| formula | symmetry | functional | n (E ∥ c, λ = 589 nm) |
|---|---|---|---|
| sodium thallium silver telluride (NaTlAg2Te2) | P-3m1, No. 164 | ML-r²SCAN shifted to the HSE06 gap+SOC | 3.42 |
| cesium potassium silver oxide (Cs2KAgO2) | Pnnm, No. 58 | ML-r²SCAN+rVV10 shifted to the HSE06 gap | 1.94 |
| F7Mo2O2Tl | Pmmn, No. 59 | ML-r²SCAN+U+rVV10 shifted to the HSE06 gap | 1.93 |
| Li2Si2O5 (lithium disilicate) | Pna21, No. 33 | ML-r²SCAN shifted to the HSE06 gap | 1.55 |